Predictions of a model fitted to DFT for real and hypothetical materials.

With ML-r2SCAN, we obtain for a-SiO₂/a-HfO₂ (oxide layer: 75% B + 25% Lu) (remark: a learned potential made the glass; this method failed a lab check; the HfO2 is largely crystalline) a threshold shift of -0.185 V.

Calculations on Al with I in solid solution (450 K) with ML-r2SCAN yield a free energy of segregation to grain boundaries of -1.81 eV.

Calculations on C2/c Bi2Se3O10(100) on I-42d CuGaSe2(110) with ML-r²SCAN+rVV10 with HSE06 band edges yield a valence offset (film less substrate) of -3.24 eV.

With ML-r²SCAN+U+rVV10, we obtain for trigonal CsInVBr₆ in P312, no. 149 an electron effective mass of 0.97 m_e.